crystal & space group & system & theory & result \\
\hline
ZnBeTeSe & R3m & at 300 K & ML-r2SCAN+rVV10 & percentage contribution of tunneling to thermal conductivity 0 \\
orthorhombic Ca$_2$ZnGa & No. 38 & - & ML-DFT (r2SCAN) & ρ × λ (worst axis) 39 ×10⁻¹⁶ Ω m² \\
MnGe3Os4Ru2Pt2 & Fm-3m & - & ML-DFT (r2SCAN) & DOS spin polarization at E$_F$ 8 % \\
Ru2MoGeO6 & P1 & - & ML-r2SCAN+U and HSE06 & max. energy harvesting FoM 9.7 GPa \\